# Values estimated by a neural network for known or invented materials (not calculations)

amorphous Hf0.9Sr0.1O1.9–InGaAs2 interface
functional: ML-r2SCAN with hybrid band edges
remark: a learned potential made the glass; this method failed a lab check
conduction-band edge of the insulator above that of the semiconductor: 2.93 eV

amorphous As5Ge8S69Te18
functional: ML-r2SCAN+rVV10
remark: a learned potential made the glass
mass density ρm: 3.16 g/cc

β-Al1.25In0.5Ga0.25O3/β-Ga2O3 heterojunction, strained to β-AlIn0.25Ga0.75O3 (−201)
functional: an ML model of a dielectric-dependent hybrid + SOC
remark: this method failed a lab check
conduction-band edge of the second layer above that of the first layer: -0.62 eV

InGaSb (In fraction 0.25)/MgSSe (Se fraction 0.5625) heterojunction, strained to GaP (001)
functional: ML-HSE06 + SOC
remark: this method failed a lab check
valence-band edge of the first layer above that of the second layer: 2.54 eV

rhodium germanide on a beryllium telluride (001) substrate
functional: ML-DFT (r2SCAN)
interfacial energy γ: 1.14 J/m^2

Tl4GaFeF10 (space group P-1)
functional: ML-r2SCAN+U
average electron effective mass: 25.3 m0

amorphous 52.2HfO2·16.1Al2O3·23.6WO3·8.1Nb2O5
functional: ML-r2SCAN with HSE06's shift
remark: a learned potential made the glass; this method failed a lab check
predicted Tauc-plot optical bandgap: 4.19 eV

amorphous SiO2–HfO2 dielectric stack incorporating a layer of Ga–Ti–O with cation fractions of 75% Ga and 25% Ti
functional: ML-DFT (r2SCAN)
remark: a learned potential made the glass; this method failed a lab check; the HfO2 is largely crystalline
Vth change: 0.108 V

InAsP (P fraction 0.9375)/Al0.125Ga0.875As0.25P0.5Sb0.25 heterojunction, strained to GaAs (110)
functional: ML-HSE06 + SOC
remark: this method failed a lab check
conduction-band edge of the second layer above that of the first layer: 0.48 eV

amorphous Fe44Ta11B45
functional: ML-DFT (r2SCAN)
remark: a learned potential made the glass
mass density ρm: 8.64 g/cc

AgNSc3 (space group I4/mcm)
functional: ML-hybrid DFT (HSE06)
predicted bandgap energy: 0.00 eV

O6RbTaTe (space group P-31c)
functional: ML-hybrid DFT (HSE06)
remark: without LO-TO splitting
highest Γ-point phonon frequency: 765 cm⁻¹